the InP0.8125As0.1875/In0.1875Al0.8125As0.5625Sb0.4375 interface, pseudomorphic on InAs(001) was studied in ML-HSE06 with spin–orbit coupling (remark: this method failed a lab check), where its valence-band offset (first layer minus the second layer) equals -0.25 eV. Within ML-HSE06 with spin–orbit coupling, the In0.3125Ga0.6875As0.75Sb0.25/InP0.4375As0.5625 interface, pseudomorphic on InP(001) (remark: this method failed a lab check) is found to have a valence-band offset (first layer minus the second layer) of 0.36 eV. Within ML-HSE06 with spin–orbit coupling, the GaSb0.625As0.375/Ga0.375In0.625As interface, pseudomorphic on InAs(001) (remark: this method failed a lab check) is found to have a valence-band offset (first layer minus the second layer) of 0.37 eV. Within ML-HSE06 with spin–orbit coupling, Al0.5Ga0.5Sb0.5625P0.4375/GaAs on GaAs0.875Sb0.125(001) (remark: this method failed a lab check) is found to have a valence-band offset (first layer minus the second layer) of 0.16 eV. Within ML-HSE06 with spin–orbit coupling, Al0.4375Ga0.5625Sb/In0.1875Ga0.8125As0.625Sb0.375 on InP(001) (remark: this method failed a lab check) is found to have a valence-band offset (first layer minus the second layer) of 0.31 eV. the Ga0.875In0.125Sb/In0.6875Al0.0625Ga0.25As0.75Sb0.25 interface, pseudomorphic on In0.875Al0.125As(001) was studied in ML-HSE06 with spin–orbit coupling (remark: this method failed a lab check), where its valence-band offset (first layer minus the second layer) equals 0.50 eV. the AlP0.5625As0.4375/AlP0.25As0.75 interface, pseudomorphic on GaP(001) was studied in ML-HSE06 with spin–orbit coupling (remark: this method failed a lab check), where its valence-band offset (first layer minus the second layer) equals -0.21 eV. Within ML-HSE06 with spin–orbit coupling, the In0.4375Al0.5625As0.875P0.125/Ga0.625In0.375As interface, pseudomorphic on InP(001) (remark: this method failed a lab check) is found to have a valence-band offset (first layer minus the second layer) of -0.37 eV.